Estimates from a network trained on simulations (not calculations).

ML-HSE06+SOC run on interface of Al₀.₆₂₅Ga₀.₃₇₅P with InP, pseudomorphic on Si₀.₀₆₂₅Ge₀.₉₃₇₅(001) (remark: this method failed a lab check) finished: hole barrier from the first layer into the second = -0.32 eV